Surrogate-model predictions (not simulated directly):

(10-12) ordered Sn0.5Ge0.5Se2 surface (space group P-3m1) / ML-r²SCAN+rVV10 / surface energy: 0.32 J/m2
(001) Ga3F11 surface (space group P21/c) / ML-r²SCAN / surface energy: 0.62 J/m2
(102) In4CuAc surface (space group I4/mcm) / ML-r²SCAN / surface energy: 0.72 J/m2
(231) ordered Ag2Te0.5S2.5 surface (space group I4/m) / ML-r²SCAN / surface energy: 0.34 J/m2
(111) Pb7HfSe16 surface (space group P-4) / ML-r²SCAN+rVV10 / surface energy: 0.38 J/m2
(10-10) AgZn3Mg2 surface (space group P63/mmc) / ML-r²SCAN / surface energy: 0.98 J/m2
(102) Pd12FeV3 surface (space group P4/mmm) / ML-r²SCAN / surface energy: 1.87 J/m2
(10-10) Cs2F surface (space group P63/mmc) / ML-r²SCAN / surface energy: 0.05 J/m2